Rough figures, taken from calculations and perturbed at random.

If approximate HSE06 (Ansatz, on a learned potential's structure, mesh ang: 24) is used for the Mo Σ13(510) GB with interstitial C at site 1 and substitutional C at the small-volume site, the resulting segregation energy normalised per defect is about -1.99 eV.
The entry for the vacancy-containing Mo Σ9(221) GB (host atom missing from the site with large free volume) records the approximate DFT-r2SCAN segregation energy normalised per defect as -0.75 eV.
The approximate DFT-r2SCAN prediction for the segregation energy normalised per defect of a Σ3(112) grain boundary in Mo with C in hole 2 and its tight atom taken out, in a 2-fold cell is -1.1 eV.
The value we adopt for the approximate DFT-r2SCAN segregation energy normalised per defect of a Σ11(332) grain boundary in W with P at interstitial site 2 and O at interstitial site 3 is about -3.00 eV.
For a Σ19(331) grain boundary in rhodium with interstitial sulfur at site 1 and nitrogen replacing the host atom at the spacious site, approximate r²SCAN (VASP, on a learned potential's structure, cutoff ev: 450, mesh ang: 32, semicore: True) gives the segregation energy normalised per defect as about -1.24 eV.
For a system consisting of the O-decorated Σ7(123) GB in Rh (interstitial position 2), the approximate HSE06 (Ansatz, on a learned potential's structure, mesh ang: 24) segregation energy normalised per defect is -0.42 eV.
Note on the Mo Σ3(112) grain boundary with O substituted at the loose site (2× supercell): segregation energy normalised per defect with approximate r²SCAN (Ansatz, relaxing) is about -0.33 eV.
System: a Σ9(221) grain boundary in Cu with S for its roomy atom; functional: approximate DFT-r2SCAN; segregation energy normalised per defect: about -0.63 eV.
